Machine-learning estimates.

ML-r2SCAN+rVV10 run on La2NiMgP4 (space group No. 35) finished: tensile modulus = 118 GPa
ML-DFT (r2SCAN) run on La2Ni3Zn2 (space group C2/m) finished: tensile modulus = 66 GPa
ML-r2SCAN+rVV10 run on Pd2GaP (space group P21/m) finished: tensile modulus = 119 GPa
ML-r2SCAN+rVV10 run on ScRh3 (space group Pm-3m) finished: tensile modulus = 250 GPa
ML-r2SCAN+U run on Tc14GaV8O45 (space group No. 15) finished: tensile modulus = 268 GPa
ML-DFT (r2SCAN) run on La4ZnAl3 (space group Pmmm) finished: tensile modulus = 72 GPa
ML-DFT (r2SCAN) run on ZrTaN (space group No. 156) finished: tensile modulus = 314 GPa
ML-DFT (r2SCAN) run on ZrNa2RaSi3O10 (space group No. 176) finished: tensile modulus = 109 GPa
ML-r2SCAN+rVV10 run on In7Sb3 (space group No. 160) finished: tensile modulus = 28.4 GPa
ML-DFT (r2SCAN) run on Pb2HfO4 (space group P42/mbc) finished: tensile modulus = 44.9 GPa
ML-DFT (r2SCAN) run on AuPdNiZn3Y3 (space group No. 63) finished: tensile modulus = 70 GPa
ML-DFT (r2SCAN) run on ZrPbSr4O8 (space group No. 123) finished: tensile modulus = 146 GPa
ML-r2SCAN+rVV10 run on SnCe4Te3 (space group No. 166) finished: tensile modulus = 75 GPa
ML-DFT (r2SCAN) run on Al3CoO6 (space group No. 11) finished: tensile modulus = 312 GPa
ML-DFT (r2SCAN) run on Nd3Pd4Pt3 (space group P63mc) finished: tensile modulus = 107 GPa
ML-r2SCAN+U run on AgCrF6 (space group R-3) finished: tensile modulus = 43.1 GPa